Mg/AlGaN2(0001) Schottky contact
functional: ML-r2SCAN
interfacial energy σ: -0.12 J m⁻²